Properties predicted by machine learning for real and hypothetical materials (not calculations).

With ML-r²SCAN+rVV10 with HSE06 band edges, we obtain for Si(110) on a BaMg2Bi2(0001) substrate a valence band offset ΔEv (positive if lower in BaMg2Bi2) of -0.46 eV.
Calculations on Bi2Te3(0001) on a Ta3N5(110) substrate with ML-r²SCAN+rVV10 with HSE06 band edges yield a valence band offset ΔEv (positive if lower in Ta3N5) of 0.45 eV.
Calculations on Pm-3m TlBr(110) on Pna21 BiInO3(100) with ML-r²SCAN+rVV10 with HSE06 band edges yield a valence band offset ΔEv (positive if lower in BiInO3) of 0.65 eV.
Calculations on CdCN2(01-12) on a LaVO4(001) substrate with ML-r²SCAN+rVV10 with HSE06 band edges yield a valence band offset ΔEv (positive if lower in LaVO4) of 2.47 eV.